Values estimated by a neural network for real and hypothetical materials

ML-r²SCAN gives MnW/amorphous Al2O3 (remark: a learned potential made the glass; this method failed a lab check) an effective work function of 4.1 eV.